Estimated by a model fitted to DFT

With ML-estimated HSE06, we obtain for a vacant O site next to a Mn_i interstitial in HfZrO4 (space group Pc) (an ordered alloy) a complex binding energy, v_O(+2) + Mn_i(+3) → v_O–Mn_i(+5) of -0.25 eV.

Calculations on the P_O-Ti_Hf complex in monoclinic HfO2 with surrogate HSE06 (remark: shallow levels aren't counted) yield a +3/-1 charge-state transition energy above the VBM of 2.58 eV.

Calculations on carbon on the oxygen site next to germanium on the zinc site in wurtzite ZnO (space group P63mc) with ML-predicted HSE06 yield a binding energy (positive if they attract) (C_O(0) + Ge_Zn(+2) → C_O–Ge_Zn(+2)) of 0.78 eV.

With surrogate HSE06, we obtain for a K_i interstitial beside a vacant Ga site in β-Ga2O3 (space group C2/m) a binding energy (attraction positive) for v_Ga(-2) + K_i(+1) → v_Ga–K_i(-1) of 2.36 eV.

Calculations on one Zn atom in place of a host Al atom as a nearest neighbour of the Cd_Al substitutional defect in alpha-Al2O3 (space group R-3c) with ML-estimated HSE06 yield a binding energy (positive if they attract) (between neutral defects) of 0.32 eV.

Calculations on a complex of Si at a Ti site and interstitial Co in rutile TiO2 (space group P42/mnm) with ML-HSE06 yield a reaction energy gain for Si_Ti(0) + Co_i(+2) → Si_Ti–Co_i(+2) of 0.33 eV.

With ML-estimated HSE06, we obtain for the nearest-neighbour pair of substitutional Sr on the Ga site and a single O interstitial in InGaZnO4 (space group P2/m) (an ordered alloy) (remark: shallow levels aren't counted) a 0/-1 thermodynamic level (from VBM) of 1.4 eV.

Calculations on substitutional copper on the indium sublattice next to a Be_i interstitial in bixbyite In2O3 with ML-HSE06 (remark: shallow levels aren't counted) yield a transition level for +2/+1 relative to the VBM of 0.3 eV.

With surrogate HSE06, we obtain for an Al_Ge substitution next to an extra, interstitial Ni atom in quartz-type GeO2 a pair binding energy (Al_Ge(-1) + Ni_i(0) → Al_Ge–Ni_i(-1)) of 0.2 eV.

Calculations on the B_Sc-Zn_Sc pair in bixbyite Sc2O3 with estimated HSE06 yield a binding energy with pair and constituents neutral of 0.69 eV.

With ML-predicted r2SCAN, we obtain for Zr_int [0] in silicon a migration energy of 2.28 eV.

With surrogate HSE06, we obtain for a complex of zinc on the germanium site and an extra, interstitial lithium atom in germanium a binding energy of the -1 complex of 0.71 eV.

With surrogate HSE06, we obtain for the C-on-N substitution immediately neighbouring a single C interstitial in β-Si3N4 (space group P63/m) (remark: shallow levels aren't counted) a ε(-1/-3) above the valence band maximum of 4.8 eV.

Calculations on a complex of the Ni interstitial and substitutional Sn on the Ge site at nearest-neighbour separation in zinc-blende SiGe (space group F-43m) (an ordered alloy) with ML-predicted HSE06 yield a binding energy (positive if they attract) (Fermi level at mid-gap) of 0.07 eV.

Calculations on a nearest-neighbor pair of lanthanum on the cadmium site and hafnium replacing a cadmium atom in zinc-blende CdTe with ML-HSE06 yield a neutral binding energy of 0.11 eV.

Calculations on a complex of a Ta_Be substitution and an extra, interstitial hydrogen atom in wurtzite BeO with surrogate HSE06 yield a binding energy of the complex formed via Ta_Be(+1) + H_i(+1) → Ta_Be–H_i(+2) of 0.54 eV.

Calculations on substitutional Si on the Ga sublattice beside Se replacing a P atom in zinc-blende GaP with ML-estimated HSE06 yield a binding energy, neutral complex from neutral partners of -0.17 eV.

With ML-estimated HSE06, we obtain for a nearest-neighbor pair of Na on the Sn site and Mo at a Sn site in alpha-SnO a binding energy at E_F = mid-gap of 0.56 eV.

With ML-HSE06, we obtain for a complex of boron substituting for silicon and copper at a silicon site in Si2N2O (space group Cmc21) (remark: shallow levels aren't counted) a transition level above valence band (+1/0) of 0.38 eV.

With estimated HSE06, we obtain for the Cr_i defect and one H atom in an interstitial position on neighbouring sites in α-quartz SiO2 (space group P3221) an association energy for Cr_i(0) + H_i(+1) → Cr_i–H_i(+1) of 1.75 eV.

Calculations on As on the C sublattice and Ag occupying one C site side by side in diamond with ML-predicted HSE06 (remark: shallow levels aren't counted) yield a thermodynamic charge transition level (-1/-2) from the valence band of 4.06 eV.

Calculations on a nearest-neighbor pair of interstitial manganese and carbon substituting for oxygen in monoclinic ZrO2 (space group P21/c) with ML-predicted HSE06 yield a binding energy (attraction positive) for C_O(0) + Mn_i(+1) → C_O–Mn_i(+1) of 2.19 eV.

Calculations on I on S's site next to In on Mo's site in 2H-MoS2 (space group P63/mmc) with estimated HSE06 yield a binding energy (Fermi level at mid-gap) of 0.99 eV.

Calculations on the nearest-neighbour pair of one W atom in place of a host In atom and the H_i defect in zinc-blende InP with ML-predicted HSE06 (remark: shallow levels aren't counted) yield a +1/0 thermodynamic level (from VBM) of 1.18 eV.

Calculations on a vacancy of N next to interstitial F in wurtzite GaN with ML-predicted HSE06 (remark: shallow levels aren't counted) yield a +2/0 ionization level above the VBM of 1.19 eV.

With surrogate HSE06, we obtain for a nearest-neighbor pair of magnesium substituting for carbon and a silver atom occupying a carbon site in 4H-SiC (space group P63mc) (remark: shallow levels aren't counted) a -2/-3 level below the conduction band minimum of 0.48 eV.

With ML-estimated HSE06, we obtain for an extra, interstitial Ni atom beside a Ni_i interstitial in hafnon, HfSiO4 a binding energy (positive if they attract) (Ni_i(+1) + Ni_i(+1) → Ni_i–Ni_i(+2)) of 0.07 eV.

Calculations on interstitial Na beside Ge in place of one Al atom in wurtzite AlN with surrogate HSE06 (remark: shallow levels aren't counted) yield a transition level above valence band (+2/0) of 3.94 eV.

With ML-HSE06, we obtain for interstitial F immediately neighbouring C occupying one O site in bixbyite Y2O3 (remark: shallow levels aren't counted) a location of ε(0/-1) above the valence band edge of 3.67 eV.

Calculations on Mg on the La sublattice in the first coordination shell of Te at a site normally held by O in hexagonal La2O3 (space group P-3m1) with surrogate HSE06 (remark: shallow levels aren't counted) yield a +3/+1 level below the conduction band minimum of 3.82 eV.

Calculations on the first-neighbour pair formed by Mo on the Si sublattice and Mn at a site normally held by Si in zircon, ZrSiO4 with ML-predicted HSE06 (remark: shallow levels aren't counted) yield a position of the +3/+2 level above the VBM of 1.1 eV.

With ML-estimated HSE06, we obtain for Zn-site Ta with an adjacent Zn vacancy in the +1 charge state in ZnTe (zinc-blende) a long-range migration barrier of 1.67 eV.